Y5ZrAl3Si6 (Imm2) was studied in ML-DFT (r2SCAN), where its free-carrier plasma frequency equals 3.2 eV. Ni15O16 (P31m) was studied in ML-DFT (r2SCAN), where its free-carrier plasma frequency equals 1.1 eV. Within ML-DFT (r2SCAN), PLa2 (I4/mmm) is found to have a free-carrier plasma frequency of 3.3 eV. Within ML-DFT (r2SCAN), Ga2Mg6La (P4/mmm) is found to have a free-carrier plasma frequency of 4.7 eV. Pd2IrHf (P4/mmm) was studied in ML-DFT (r2SCAN), where its free-carrier plasma frequency equals 4.5 eV. RhNiScLa (F-43m) was studied in ML-DFT (r2SCAN), where its free-carrier plasma frequency equals 5.1 eV. Within ML-DFT (r2SCAN), Ti5In3Fe6NiPd5 (P2/m) is found to have a free-carrier plasma frequency of 2.7 eV. Al2PtPd2Mg (Pmc21) was studied in ML-DFT (r2SCAN), where its free-carrier plasma frequency equals 5.8 eV. Y9Bi2Sb2Pt3Au14 (Cm) was studied in ML-DFT (r2SCAN), where its free-carrier plasma frequency equals 2.7 eV. Rh2Mg4Ca (P42/mnm) was studied in ML-DFT (r2SCAN), where its free-carrier plasma frequency equals 4.4 eV. Within ML-DFT (r2SCAN), W3Pt7CuCr (F-43m) is found to have a free-carrier plasma frequency of 3.3 eV. Ti2IrP2 (P63/mmc) was studied in ML-DFT (r2SCAN), where its free-carrier plasma frequency equals 3.1 eV. Within ML-DFT (r2SCAN), IrHfAg2 (Fm-3m) is found to have a free-carrier plasma frequency of 5.1 eV. Within ML-DFT (r2SCAN), La2Mg4CrIr (Amm2) is found to have a free-carrier plasma frequency of 2.4 eV. CaPd4Sn6 (I-42m) was studied in ML-DFT (r2SCAN), where its free-carrier plasma frequency equals 3.8 eV. Within ML-DFT (r2SCAN), Sc5La5Si6 (Amm2) is found to have a free-carrier plasma frequency of 1.5 eV. PdRh2Fe3 (P4/mmm) was studied in ML-DFT (r2SCAN), where its free-carrier plasma frequency equals 5.3 eV. FeW4B4 (Immm) was studied in ML-DFT (r2SCAN), where its free-carrier plasma frequency equals 3.9 eV. Within ML-DFT (r2SCAN), Pd6Pt3Ga (P21/m) is found to have a free-carrier plasma frequency of 3.5 eV. Within ML-DFT (r2SCAN), Rh2WV (Amm2) is found to have a free-carrier plasma frequency of 4.3 eV. Tm3AgGa2 (Cmmm) was studied in ML-DFT (r2SCAN), where its free-carrier plasma frequency equals 3.4 eV. Within ML-DFT (r2SCAN), Hf2NiYN4 (Cmcm) is found to have a free-carrier plasma frequency of 2.0 eV. BiCa7 (Fm-3m) was studied in ML-DFT (r2SCAN), where its free-carrier plasma frequency equals 2.5 eV. Within ML-DFT (r2SCAN), PdMn (P21/c) is found to have a free-carrier plasma frequency of 2.4 eV.